| crystal | method | remark | result |
|---|---|---|---|
| Si/Ge0.25Si0.75 on Si0.5Ge0.5(001) | ML-HSE06 with spin–orbit coupling | this method failed a lab check | conduction band offset of Si0.75Ge0.25 with respect to Si 0.21 eV |
| In0.4375Ga0.5625As0.125P0.875/AlAs on GaSb(001) | ML-HSE06 with spin–orbit coupling | this method failed a lab check | conduction band offset of AlAs with respect to In0.4375Ga0.5625As0.125P0.875 0.32 eV |